Compound; Space group; Method; Abbe value
monoclinic Mg₂UO₂(PO₄)₂; #12; ML-r²SCAN shifted to the HSE06 gap; 34.3
monoclinic HoP₃O₉; #11; ML-r²SCAN shifted to the HSE06 gap; 80
tetragonal NaCa₂LaTi₄O₁₂; #111; ML-r²SCAN shifted to the HSE06 gap; 18.6
orthorhombic HO₂; #71; ML-r²SCAN shifted to the HSE06 gap; 44.7
monoclinic HgCN₃H₆Cl₃; #15; ML-r²SCAN+rVV10 shifted to the HSE06 gap; 31.4
hexagonal Y₂(HPO₃)₃; #176; ML-r²SCAN shifted to the HSE06 gap; 65
InFe(BO3)2; R-3; ML-r²SCAN+U shifted to the HSE06 gap; 26.7
orthorhombic Na₂PtN₂; #71; ML-r²SCAN shifted to the HSE06 gap; 6.8
monoclinic MnGeI₄; #12; ML-r²SCAN+U+rVV10 shifted to the HSE06 gap; 9.5
rhombohedral Y₃Mg₂Sb₃O₁₄; #166; ML-r²SCAN shifted to the HSE06 gap; 45.8
monoclinic CsCO₃; #14; ML-r²SCAN shifted to the HSE06 gap; 61.2
trigonal Ba₂InRuO₆; #164; ML-r²SCAN shifted to the HSE06 gap; 10.6
orthorhombic Sc₃AsO₇; #20; ML-r²SCAN shifted to the HSE06 gap; 40.7
Ba2BiAcTi2O9; Cmmm; ML-r²SCAN shifted to the HSE06 gap; 18.4
B3SnO7; P-1; ML-r²SCAN shifted to the HSE06 gap; 21.3
orthorhombic CH₂BrI; #33; ML-r²SCAN+rVV10 shifted to the HSE06 gap; 21.5